Estimated by a model fitted to DFT

We ran ML-estimated HSE06 on the first-neighbour pair formed by a single P atom replacing Ge and Pt at a site normally held by Ge in diamond-cubic Ge (space group Fd-3m) and found that its reaction energy gain for P_Ge(+1) + Pt_Ge(-2) → P_Ge–Pt_Ge(-1) is 0.84 eV.
We ran surrogate HSE06 on Al at an interstitial site paired with Sr at a site normally held by Al at nearest-neighbour distance in wurtzite AlN and found that its defect-pair binding energy for Sr_Al(-1) + Al_i(+1) → Sr_Al–Al_i(0) is 1.13 eV.
We ran estimated HSE06 on the nearest-neighbour pair of interstitial Li and the C-on-O substitution in α-quartz SiO2 (space group P3221) (remark: shallow levels aren't counted) and found that its transition level for +2/+1 relative to the VBM is 1.26 eV.
We ran ML-estimated HSE06 on an Al atom occupying a Mg site next to Cl on the O site in rock-salt MgO and found that its binding energy at E_F = mid-gap is -0.37 eV.
We ran estimated HSE06 on the +3 state of the As_O–V_O complex in Sc2O3 (space group Ia-3) (bixbyite) and found that its diffusion barrier is 2.1 eV.
We ran ML-estimated HSE06 on O on the P site next to a Cl interstitial in zinc-blende InP and found that its binding energy of the complex formed via O_P(+1) + Cl_i(-1) → O_P–Cl_i(0) is 1.5 eV.
We ran ML-r2SCAN on W interstitial [+1] in HfO2 (polar orthorhombic) and found that its migration barrier is 2.54 eV.
We ran ML-HSE06 on a nearest-neighbor pair of yttrium substituting for silicon and oxygen in place of one nitrogen atom in β-Si3N4 and found that its binding energy with pair and constituents neutral is 5.23 eV.
We ran surrogate HSE06 on La on the Zn sublattice adjacent to Ca occupying one Zn site in wurtzite ZnO (space group P63mc) and found that its binding energy evaluated at mid-gap is 0.01 eV.
When the nearest-neighbour configuration of Cu at an interstitial site and the Sr_Zr substitutional defect in HfZrO4 (space group Pc) (an ordered alloy) is calculated with ML-predicted HSE06, the binding energy (positive if they attract) (Sr_Zr(-2) + Cu_i(-1) → Sr_Zr–Cu_i(-3)) is 0.25 eV.
We ran surrogate HSE06 on a vacancy left by a missing N atom next to a vacant O site in orthorhombic Si2N2O and found that its charge-conserving binding energy for v_N(0) + v_O(0) → v_N–v_O(0) is 0.64 eV.
When C at a La site paired with an I_O substitution in rhombohedral LaAlO3 is calculated with ML-estimated HSE06 (remark: shallow levels aren't counted), the +6/+4 level, VBM-referenced is 0.13 eV.